ML-r2SCAN predicts that monoclinic La2PdRh3Sb4 (lanthanum palladium rhodium antimonide) (P2_1, monoclinic) has a plasma frequency of 3.26 eV.
ML-r2SCAN predicts that monoclinic La6Y6Co5Te (lanthanum yttrium cobalt telluride) (C2/m, monoclinic) has a plasma frequency of 1.62 eV.
ML-r2SCAN gives Cu3Si4Ni9Au2 (C2/m) a plasma frequency of 4.17 eV.
ML-r2SCAN gives tetragonal La2NbPd3Ge4 (lanthanum niobium palladium germanide) (P-4m2, tetragonal) a plasma frequency of 2.82 eV.
ML-r2SCAN gives orthorhombic Mo-Ga compound MoGa (Pnma, orthorhombic) a plasma frequency of 4.20 eV.
ML-r2SCAN predicts that tetragonal Pd-Pt-Ag-Al compound PdPtAgAl (P4mm, tetragonal) has a plasma frequency of 6.82 eV.
ML-r²SCAN, from the Fermi surface gives Th3TiCo8Sn4 (Pmmn) a mean plasma frequency of 2.10 eV.
ML-r2SCAN predicts that orthorhombic Cu2ZrSe4 (copper zirconium selenide) (Imma, orthorhombic) has a plasma frequency of 2.20 eV.
ML-r2SCAN gives orthorhombic Ba-Mg-Co compound BaMg4Co (Pmma, orthorhombic) a plasma frequency of 2.76 eV.
ML-r2SCAN predicts that orthorhombic Ga4 Ge6 La1 Si2 Sr3 (Pnma, orthorhombic) has a plasma frequency of 2.69 eV.
ML-r2SCAN gives orthorhombic Mg-Zr-Mn-Ga compound Mg5ZrMn2Ga7 (Imm2, orthorhombic) a plasma frequency of 3.01 eV.
ML-r2SCAN gives orthorhombic Cr-Rh compound CrRh (Cmmm, orthorhombic) a plasma frequency of 4.26 eV.
ML-r2SCAN predicts that trigonal La9Mg3C2 (lanthanum magnesium carbide) (P-3m1, trigonal) has a plasma frequency of 2.21 eV.
ML-r2SCAN gives tetragonal La-Mg-Zn-Pt compound La8Mg4Zn3Pt3 (P4/nmm, tetragonal) a plasma frequency of 2.35 eV.
ML-r2SCAN predicts that tetragonal La2Ni4GaSb3 (lanthanum nickel gallium antimonide) (P-4m2, tetragonal) has a plasma frequency of 3.88 eV.
ML-r2SCAN predicts that orthorhombic Sr-Mn-In-Pd compound Sr2Mn5In8Pd6 (Cmcm, orthorhombic) has a plasma frequency of 2.83 eV.